Crystal  Symmetry  Case  Method  Ionization energy [eV]
Mg3In2Ge3O12 (110) surface  Ia-3d, #230  -  ML-DFT (r2SCAN)  6.52
sodium trichloromercurate (100) surface  Pnma, #62  -  ML-DFT (r2SCAN)  7.37
GeAs  C2/m  (20-1) surface  ML-r²SCAN+rVV10  5.20
Lu6In5GaO18 (11-1) surface  Cm, #8  -  ML-DFT (r2SCAN)  5.99
ZnGa4P4S (11-20) surface  R3m, #160  -  ML-r²SCAN+rVV10  5.62
CsZnAs (0001) surface  P-6m2, #187  -  ML-r²SCAN+rVV10  1.21
CaZn8Fe3(PO4)8  P21/c  (12-1) surface  ML-r²SCAN+U  5.35
Ca2Br3F13  P-1  (101) surface  ML-DFT (r2SCAN)  8.02